In place of calculations or measurements, all entries below give a machine-learned model's estimate of what the named method would yield. Some random noise has been added.

The interstitial detachment energy (cost of moving the added interstitial far from the cluster, all species neutral) that ML-predicted HSE06 assigns to a vacancy with two S on neighbouring lattice sites in diamond-cubic Ge (Fd-3m) with interstitial H attached is 1.85 eV.
The ML-predicted HSE06 functional places the binding energy (positive if they attract) (between neutral defects) for a chromium–vacancy defect pair (Cr(i)–Vac(Si)) in zincblende SiGe (ordered alloy phase) at about 2.29 eV.
Here the binding energy Eb (neutral defects, > 0 is attractive) for Ca on Si's site next to Na on Ge's site in zinc-blende SiGe (F-43m, an ordered alloy) is given by ML-predicted HSE06 as about 3.1 eV.
Using ML-predicted HSE06, we find that the binding energy of the added interstitial for interstitial Mn bound to a vacancy with one Be on neighbouring lattice sites in diamond-cubic germanium (Fd-3m) (remark: all defects neutral) is 3.43 eV.
The binding energy (positive if they attract) (between neutral defects) obtained with ML-predicted HSE06 for Cu on Si's site next to Na on Ge's site in zinc-blende SiGe (F-43m, an ordered alloy) is 1.6 eV.
Checked the ML-predicted HSE06 binding energy of the complex (positive = bound) for neutral pair from neutral constituents for nickel in an interstitial position neighboring substitutional bismuth in diamond-cubic Ge and got 0.43 eV.
In this work, the binding energy (positive if they attract) (between neutral defects) for the Pd–Zr complex (Pd_i–Zr_i) in zincblende GeSi (#216, alloy with ordered site occupancy) at the ML-predicted HSE06 level is 1.1 eV.
ML-predicted HSE06 cluster binding energy (isolated neutral vacancy and dopants minus the neutral cluster) for a monovacancy with two Bi and one C substituted in its first shell in diamond cubic elemental silicon (#227): 3.9 eV.
Within the ML-predicted HSE06 approximation, the binding energy (neutral defects, positive means attraction) for Pt replacing Ge adjacent to B replacing Si in zinc-blende SiGe (an ordered alloy) takes the value about -0.3 eV.
In the ML-predicted HSE06 description of interstitial Cu next to interstitial Li in diamond-cubic Ge (Fd-3m), the complex binding energy (energy released on pairing) for neutral pair from neutral constituents is about 0.74 eV.
With ML-predicted HSE06, the complex binding energy (neutral defects, energy cost of separating the pair) for a defect pair of barium at a substitutional site and tin at a substitutional site (Ba_Si–Sn_Si) in Si is 0.1 eV.
ML-predicted HSE06 predicts the association energy (neutral defects, positive if bound) for substitutional manganese complexed with a hydrogen interstitial defect in α-Ge to be 2.1 eV.
For the binding energy of the added interstitial of the Mn interstitial trapped by the Se2V complex in diamond-cubic Ge (remark: all defects neutral), ML-predicted HSE06 yields 2.9 eV.
As for zinc at the germanium position complexed with cobalt in an interstitial position (Zn(Ge)–Coᵢ) in zinc-blende Si₀.₅Ge₀.₅ (#216, compositionally ordered alloy), the pair binding energy for neutral defects (positive means attraction) with ML-predicted HSE06 comes out at about 1.8 eV.
